Machine-learning estimates.

With ML-DFT-HSE06, we obtain for HgSbO3 (P-4c2) a predicted energy gap of 2.07 eV.